ML-RPBE gives the (011) surface of Ca2Zn2Se [Immm] a ΔE_N (RPBE) of -0.05 eV. ML-r²SCAN gives crystalline Hf3WC4 on amorphous HfSiO4 (remark: a learned potential made the glass) an unrelaxed work of separation of 1.33 J/m^2. ML-r²SCAN+U and HSE06 gives rhombohedral SrSc<sub>2</sub>Si<sub>3</sub>O<sub>10</sub> [R3] a low-frequency dielectric constant of 10.1. ML-r²SCAN+U gives triclinic CoAlW<sub>2</sub>O<sub>8</sub>(1-10) surface [P-1] (from the bulk band edges) an E<sub>vac</sub> − E<sub>VBM</sub> of 5.96 eV. ML-r²SCAN gives crystalline WZrN<sub>2</sub> on top of amorphous ZrO<sub>2</sub> (remark: a learned potential made the glass) an unrelaxed work of separation of 1.66 J/m^2. ML-r²SCAN predicts that monoclinic Cs<sub>11</sub>Co<sub>13</sub>N<sub>2</sub>Se<sub>6</sub>O<sub>17</sub> [Pm] has a bulk modulus B<sub>0</sub> of 27.2 GPa. ML-HSE06 + SOC gives the interface of Si<sub>0.0625</sub>Ge<sub>0.9375</sub> with Si<sub>0.71875</sub>Ge<sub>0.28125</sub> on Ge(001) (remark: this method failed a lab check) a conduction band step from Si<sub>0.0625</sub>Ge<sub>0.9375</sub> to Si<sub>0.71875</sub>Ge<sub>0.28125</sub> of -0.57 eV. ML-r²SCAN predicts that crystalline MoTaC<sub>2</sub> on top of amorphous HfSiO<sub>4</sub>, with 4.5 O/nm² at the interface (remark: a learned potential made the glass) has an unrelaxed work of separation of 1.60 J/m^2. ML-r²SCAN+rVV10 with HSE06 band edges gives the interface between Al(001) and MgGa<sub>2</sub>O<sub>4</sub>(001) (spinel type) an n-type barrier height of 0.70 eV. ML-r²SCAN+rVV10 predicts that the Ag(111)–monolayer GeS interface has an unrelaxed work of separation W<sub>sep</sub> of 0.81 J/m^2. ML-r²SCAN+U gives monoclinic Y<sub>2</sub>NiSiO<sub>6</sub>(10-1) surface [P2<sub>1</sub>/c] (from the bulk band edges) an E<sub>vac</sub> − E<sub>VBM</sub> of 6.19 eV. ML-r²SCAN+D3 predicts that Ge<sub>12</sub>As<sub>52</sub>Se<sub>27</sub>S<sub>9</sub> glass (remark: a learned potential made the glass) has an estimated electronic band gap ignoring tail states of 1.50 eV. ML-r²SCAN on a learned potential's paths predicts that Bi interstitial migration in rhombohedral BiInSe<sub>2</sub> [R-3m] (path: the easiest) has a migration energy of 0.59 eV. ML-r²SCAN+rVV10 predicts that bilayer Ti2TeSe2 (remark: this method failed a lab check) has a work of adhesion (W<sub>ad</sub>) of 0.345 J/m^2. ML-r²SCAN+rVV10 gives (SiO<sub>2</sub>)<sub>0.506</sub>(Al<sub>2</sub>O<sub>3</sub>)<sub>0.235</sub>(ZrO<sub>2</sub>)<sub>0.259</sub> glass (remark: a learned potential made the glass) a density ρ of 3.23 g/cc. ML-r²SCAN predicts that tetragonal BaTl<sub>2</sub>O<sub>4</sub> [I-42d] has a low-frequency dielectric constant of 18.4.